Learned estimates of DFT results (not calculations):

ML-r2SCAN meta-GGA run on orthorhombic MoZn (space group #43), V_Zn^×, Zn-rich limit finished: energy of formation = 1.7 eV
ML-r2SCAN+rVV10 run on tetragonal AcAsBa4Te4 (space group #87), V_Te^×, Te-rich limit finished: energy of formation = 4.4 eV
ML-r2SCAN meta-GGA run on NbRh6Ga5 (space group Immm), neutral Nb vacancy, Nb-rich finished: energy of formation = 0.4 eV
ML-r2SCAN meta-GGA run on triclinic BCs3Rb15STe9 (space group #1), V_Te^×, Te-rich limit finished: energy of formation = 3.1 eV
ML-r2SCAN+rVV10 run on monoclinic C2H6ClAsI7 (space group #14), V_C^×, C-rich limit finished: energy of formation = 0.3 eV
ML-r2SCAN meta-GGA run on trigonal MoNSbTi (space group #164), V_N^×, N-rich limit finished: energy of formation = 2.2 eV
ML-r2SCAN meta-GGA run on orthorhombic AuO4Sr3 (space group #51), V_O^×, O-rich limit finished: energy of formation = 2.3 eV
ML-r2SCAN meta-GGA run on Ra15Zn2Pt6S27O2 (space group P321), neutral Ra vacancy, Ra-rich finished: energy of formation = 6.5 eV